Estimates for ideal, clean interfaces

ML-estimated r2SCAN+rVV10 run on V6C5(0001) [P3112] grown on PtIn2(111) [Fm-3m] finished: work of separation = 2.25 J/m²
ML-estimated r2SCAN+rVV10 run on Pm-3m YAg(100) on C2221 Y3TaO7(100) (remark: this method failed a lab check: work of separation) finished: work of separation = 2.15 J/m²
ML-estimated r2SCAN+rVV10 run on Pnma CoB(001) on R-3m TlBiTe2(0001) (remark: this method failed a lab check: work of separation) finished: work of separation = 0.9 J/m²
ML-estimated r2SCAN+rVV10 run on Mg(0001) on C(0001) (graphite structure) (remark: this method failed its lab check) finished: work of separation = 0.27 J/m²